Formula, Space group, System, Theory, Remark, Trap level E_t − E_v (0/−) [eV]
CsIr3Te8, P-1, vacant Ir site (VIr), ML-r²SCAN with HSE06 band edges, further charges may be stable, 0.4
MgGa2GeN4, I-42m, N-site C (CN), ML-DD-RSH-CAM, further charges may be stable, 2.2
ZrSe2 (zirconium diselenide), P-3m1, Zr-site Re (ReZr), ML-r²SCAN+rVV10 with HSE06 band edges, further charges may be stable, 0.7
Sr6CaZr(BO3)6, R-3, Sr-site Li (LiSr), ML-r²SCAN with HSE06 band edges, further charges may be stable, 1.7